{"compound": "amorphous BaSiO3 on monolayer MoTe2", "method": "ML-r2SCAN with hybrid band edges", "remark": "a learned potential made the glass; this method failed a lab check", "electron barrier [eV]": 2.88}